Estimates from a network trained on simulations for real and hypothetical materials (not simulated directly).

## francium barium strontium chloride Fr3BaSr2Cl9 (No. 164)
ML-r2SCAN+rVV10 results
heat of formation: -2.65 eV/atom

## P-3m1 AgScSe2(10-10) on P-3m1 MgBr2(0001)
ML-r2SCAN+rVV10 with HSE06 band edges results
hole barrier from AgScSe2 into MgBr2: 2.16 eV

## TaPd8Au2 intermetallic (No. 12), (010) surface
ML-RPBE results
adsorption energy of CH3 calculated with the RPBE functional: 0.91 eV

## palladium gallium phosphide Pd5GaP (No. 123), (101) surface
ML-r2SCAN results
specific surface energy: 1.51 J m⁻²